A fitted model's guesses for materials that may not exist (not calculations).

ML-r2SCAN meta-GGA gives a (100) slab of InPt6Fe (space group P4/mmm) a work function Φ of 4.89 eV.